{"formula": "c-BN(001) contacted by ZrAg", "xc": "ML-r2SCAN", "interface energy [J/m²]": 2.72}
{"formula": "amorphous As40Y9Se29Te22", "xc": "ML-HSE06", "remark": "a learned potential made the glass", "predicted gap without tail states [eV]": 1.81}
{"formula": "I4/m Ti5Se4(100) on Fm-3m YN(100)", "xc": "ML-r2SCAN+rVV10 with HSE06 band edges", "remark": "this method failed a lab check", "electron barrier [eV]": -0.04}
{"formula": "amorphous Al52Si43B5 oxynitride with 13% N", "xc": "ML-r2SCAN with HSE06's shift", "remark": "a learned potential made the glass; this method failed a lab check", "predicted Tauc gap [eV]": 5.81}
{"formula": "InSrAsTe", "sg": "R3m", "xc": "ML-r2SCAN+rVV10", "hole mass [m_e]": 0.50}
{"formula": "Ru4AgZr", "sg": "P4/mmm", "case": "(101)-oriented surface", "xc": "ML-r2SCAN", "work function [eV]": 4.29}
{"formula": "largely disordered Sc3W gate electrode on a-HfSiO4, with 4.5 interfacial O atoms per nm²", "xc": "ML-r2SCAN", "remark": "a learned potential made the glass; this method failed a lab check", "effective work function [eV]": 3.72}
{"formula": "single-layer GeSe in contact with Bi(01-12)", "xc": "ML-r2SCAN+rVV10 with HSE06 band edges", "remark": "this method failed a lab check", "electron barrier [eV]": 1.00}
{"formula": "amorphous Si0.36Al0.33B0.16Mg0.15O1.269N0.224", "xc": "ML-r2SCAN+rVV10", "remark": "a learned potential made the glass", "formation energy [eV/atom]": -2.66}
{"formula": "RbNi2Zr", "sg": "P4212", "case": "(001) surface", "xc": "ML-r2SCAN+rVV10", "work function [eV]": 2.18}
{"formula": "C12H22Si2", "sg": "P21/c", "xc": "ML-r2SCAN", "remark": "without LO-TO splitting", "highest zone-center phonon frequency [cm⁻¹]": 3172}
{"formula": "amorphous 67.5SiO2–21.9B2O3–10.6Al2O3 (mol%)", "xc": "ML-r2SCAN with HSE06's shift", "remark": "a learned potential made the glass; this method failed a lab check", "predicted Tauc gap [eV]": 7.48}
{"formula": "U2Na6Ba6SbO15", "sg": "P-6m2", "xc": "ML-r2SCAN", "bulk modulus [GPa]": 71}
{"formula": "indium(III) nitrate (In(NO3)3)", "sg": "Cc", "xc": "ML-r2SCANh", "electronic permittivity": 2.32}
{"formula": "rutile-type ZnF2(100)/Sc(0001) interface", "xc": "ML-r2SCAN+rVV10 with HSE06 band edges", "electron barrier [eV]": 0.77}
{"formula": "AlAs0.375Sb0.625/In0.5Al0.5As heterostructure, coherently strained to (001)-oriented InP", "xc": "ML-HSE06 with spin–orbit coupling", "remark": "this method failed a lab check", "hole barrier from the first layer into the second [eV]": 0.43}
{"formula": "In5Zn3Ca2", "sg": "Ibam", "xc": "ML-r2SCAN", "shear modulus [GPa]": 23.8}
{"formula": "LiBiPtO4", "sg": "Imma", "xc": "ML-r2SCAN", "hole mass [m_e]": 1.78}
{"formula": "Be3Cd2Se5", "sg": "C2", "case": "(101)-oriented surface, from the bulk band edges", "xc": "ML-r2SCAN+rVV10", "ionization potential [eV]": 6.04}
{"formula": "Rb5HCl4", "sg": "Immm", "xc": "ML-r2SCAN+rVV10", "hole mass [m_e]": 6.0}
{"formula": "barium cyanate (BaC2O2N2)", "sg": "R3c", "xc": "ML-r2SCAN", "mean electron effective mass [electron masses]": 3.5}
{"formula": "N-terminated δ-MoN-type MoN(11−20)/Ir(111) interface", "xc": "ML-r2SCAN+rVV10", "remark": "this method failed a lab check", "work of separation [J/m²]": 2.40}
{"formula": "Mo3Ru gate electrode on a-Al2O3, with 7 interfacial O atoms per nm²", "xc": "ML-r2SCAN", "remark": "a learned potential made the glass; this method failed a lab check", "effective work function [eV]": 4.94}
{"formula": "amorphous Sn61Si21Co18 oxide", "xc": "ML-r2SCAN+rVV10", "remark": "a learned potential made the glass", "Young's modulus [GPa]": 104}
{"formula": "SrCa(O2)(OH)2", "sg": "P-1", "xc": "ML-HSE06", "electronic permittivity": 2.70}
{"formula": "NdYAs2RuRh", "sg": "P213", "xc": "ML-r2SCAN", "bulk modulus [GPa]": 119}
{"formula": "BrAu2Sn5", "sg": "I4/mmm", "xc": "ML-r2SCAN", "plasma frequency [eV]": 5.65}
{"formula": "amorphous As26Si4Se70", "xc": "ML-HSE06", "remark": "a learned potential made the glass", "predicted gap without tail states [eV]": 2.25}
{"formula": "SmLiSe2", "sg": "R-3m", "xc": "ML-r2SCAN+rVV10", "remark": "without LO-TO splitting", "highest zone-center phonon frequency [cm⁻¹]": 243}
{"formula": "single-layer arsenene in contact with Pt(111)", "xc": "ML-r2SCAN+rVV10 with HSE06 band edges", "remark": "this method failed a lab check", "electron barrier [eV]": 0.91}
{"formula": "BiRb", "sg": "P21/c", "xc": "ML-r2SCAN+rVV10", "bulk modulus [GPa]": 13.1}
{"formula": "Rb2KSiF7", "sg": "P4/mbm", "xc": "ML-r2SCAN", "static dielectric constant": 6.54}